ML-r²SCAN gives CoZr3Ge3 (Fm-3m) a C11 of 245 GPa.